{"formula": "CsAgPuF6", "sg": "P2_1/c, #14", "xc": "ML-r2SCAN shifted to the HSE06 gap", "predicted excess of the optical onset over the energy gap [eV]": 0.05}
{"formula": "Be3SiAs2Te2", "sg": "I-42d", "xc": "ML-r2SCAN+rVV10 and r2SCAN", "ν of the strongest IR band [cm^-1]": 485}
{"formula": "LaIrSnSi", "sg": "Cmcm", "xc": "ML-DFT-r2SCAN", "R(450 nm) [%]": 42}
{"formula": "GeAs2S4", "sg": "C2, #5", "xc": "ML-r2SCAN+rVV10", "dE_g/dP [meV/GPa]": -147}